Surrogate-model predictions

When N on O's site next to interstitial Cu in rutile GeO2 is calculated with ML-estimated HSE06, the neutral binding energy is 2.61 eV. When mobile interstitial Mn in the +2 charge state in silicon is calculated with ML-estimated r2SCAN, the migration barrier is 0.76 eV. When the Al-on-Mo substitution paired with Sc at a site normally held by Mo at nearest-neighbour distance in 2H-MoS2 [P63/mmc] is calculated with estimated HSE06 (remark: shallow levels aren't counted), the -3/-4 ionization level above the VBM is 1.36 eV. When the Ga monovacancy next to the Nb_Ga substitutional defect in CuAu-I ordered InGaAs2 (an ordered alloy) is calculated with surrogate HSE06 (remark: shallow levels aren't counted), the transition level above valence band (0/-1) is 0.4 eV. When an extra, interstitial H atom paired with an extra, interstitial N atom in fluorite CaF2 is calculated with estimated HSE06, the binding energy of the +2 complex is -0.06 eV. We ran surrogate HSE06 on indium replacing a hafnium atom next to titanium at a hafnium site in HfO2 [Pca21] and found that its energy gain upon In_Hf(-1) + Ti_Hf(-2) → In_Hf–Ti_Hf(-3) is -0.24 eV. We ran ML-predicted HSE06 on the Sr-on-Ga substitution and Cr at an interstitial site on neighbouring sites in zinc-blende GaAs [F-43m] and found that its binding energy (positive if they attract) (Sr_Ga(-1) + Cr_i(0) → Sr_Ga–Cr_i(-1)) is 0.27 eV. We ran surrogate HSE06 on a nearest-neighbor pair of substitutional tungsten on the aluminum sublattice and calcium replacing an aluminum atom in wurtzite AlN [P63mc] and found that its binding energy for all-neutral constituents is 3.59 eV. When diffusing Ag interstitials with charge 0 in diamond is calculated with ML-predicted r2SCAN, the migration barrier is 0.7 eV. When the nearest-neighbour configuration of a single La interstitial and a vacant O site in hexagonal La2O3 is calculated with ML-predicted HSE06, the binding energy of the pair in charge state -3 is 1.38 eV. When Cd on C moving with a neighbouring V_C in the -2 charge state in SiC [P63mc] (4H) is calculated with ML-predicted r2SCAN, the migration barrier is 4.46 eV. We ran surrogate r2SCAN on W interstitial in charge state +6 in ZrO2 [P42/nmc] (tetragonal) and found that its diffusion barrier is 3.07 eV.